Learned estimates of DFT results for known or invented materials:

[ML-r²SCAN+rVV10 with HSE06 band edges] Ba3Nb2O8(01-15) (R-3m)/AlInP2(100) (P-4m2) [zincblende (110)] heterostructure: valence band step from the substrate to the film = -3.1 eV
[ML-r²SCAN+rVV10 with HSE06 band edges] Fm-3m PbS(110) on I-43d Sc4C3(110): valence band step from the substrate to the film = -0.8 eV
[ML-r²SCAN+rVV10 with HSE06 band edges] CuGaTe2(103) (I-42d)/BeO(10-10) (P63mc) heterostructure: valence band step from the substrate to the film = 3.8 eV
[ML-r²SCAN+rVV10 with HSE06 band edges] MgTi2O5(110) (Cmcm)/SnO2(101) (P42/mnm) heterostructure: valence band step from the substrate to the film = -0.1 eV
[ML-r²SCAN+rVV10 with HSE06 band edges] CdZnTe2(100) (P-4m2) [zincblende (110)]/CuI(0001)B (P63mc) heterostructure, coincidence cell 2: valence band step from the substrate to the film = 0.0 eV
[ML-r²SCAN+rVV10 with HSE06 band edges] Ba5Sb4(100) (Cmce)/BN(100) (F-43m) heterostructure: valence band step from the substrate to the film = 2.3 eV
[ML-r²SCAN+rVV10 with HSE06 band edges] Pmn21 Cu2ZnSiS4(010) on Pnma Sb2Se3(100): valence band step from the substrate to the film = 0.1 eV
[ML-r²SCAN+rVV10 with HSE06 band edges] F-43m ZnTe(111)B on R-3m Bi2Te2Se(0001): valence band step from the substrate to the film = 0.8 eV
[ML-r²SCAN+rVV10 with HSE06 band edges] CdTe(110) (F-43m)/LaAlO3(10-14) (R-3c) heterostructure: valence band step from the substrate to the film = 2.5 eV
[ML-r²SCAN+rVV10 with HSE06 band edges] MgSe2(110) (Pa-3)/MoS2(0001) (P63/mmc) heterostructure: valence band step from the substrate to the film = -0.1 eV
[ML-r²SCAN+rVV10 with HSE06 band edges] Bi2Te3(0001) (R-3m)/GaF3(10-14) (R-3c) heterostructure: valence band step from the substrate to the film = 6.5 eV
[ML-r²SCAN+rVV10 with HSE06 band edges] Gd2Sn2O7(110) (Fd-3m)/KAgO(110) (I4/mmm) heterostructure (remark: 4f levels left out): valence band step from the substrate to the film = -1.2 eV
[ML-r²SCAN+rVV10 with HSE06 band edges] Pm-3m Ca3PN(110) on I-42m Ag2ZnSnS4(110): valence band step from the substrate to the film = 0.9 eV
[ML-r²SCAN+rVV10 with HSE06 band edges] GaSb(110) (F-43m)/CoSb3(110) (Im-3) heterostructure: valence band step from the substrate to the film = 0.0 eV
[ML-r²SCAN+rVV10 with HSE06 band edges] BiOBr(001) (P4/nmm)/Ca4P2O(101) (I4/mmm) heterostructure: valence band step from the substrate to the film = -3.1 eV
[ML-r²SCAN+rVV10 with HSE06 band edges] GaSb(100) (F-43m)/Cu3NbSe4(110) (P-43m) heterostructure: valence band step from the substrate to the film = 1.4 eV
[ML-r²SCAN+rVV10 with HSE06 band edges] Bi2GeTe4(0001) (R-3m)/MoSe2(0001) (P63/mmc) heterostructure: valence band step from the substrate to the film = 0.2 eV
[ML-r²SCAN+rVV10 with HSE06 band edges] In4Te3(010) (Pnnm)/LaAlO3(11-20) (R-3c) heterostructure: valence band step from the substrate to the film = 3.3 eV
[ML-r²SCAN+rVV10 with HSE06 band edges] CsCl(110) (Pm-3m)/BiPO4(10-10) (P3121) heterostructure: valence band step from the substrate to the film = 0.8 eV
[ML-r²SCAN+rVV10 with HSE06 band edges] BaTe(100) (Fm-3m)/Ba2NF(10-14) (R-3m) heterostructure: valence band step from the substrate to the film = -0.5 eV
[ML-r²SCAN+rVV10 with HSE06 band edges] F-43m ZnTe(110) on Pca21 HfO2(100): valence band step from the substrate to the film = 3.5 eV
[ML-r²SCAN+rVV10 with HSE06 band edges] Ca2SiO4(010) (Pnma)/SrS(100) (Fm-3m) heterostructure: valence band step from the substrate to the film = -1.6 eV
[ML-r²SCAN+rVV10 with HSE06 band edges] Pbca HfO2(001) on P21/c TaON(100): valence band step from the substrate to the film = -1.6 eV
[ML-r²SCAN+rVV10 with HSE06 band edges] I-42d CuInTe2(110) on C2/c SrGa4O7(100): valence band step from the substrate to the film = 2.5 eV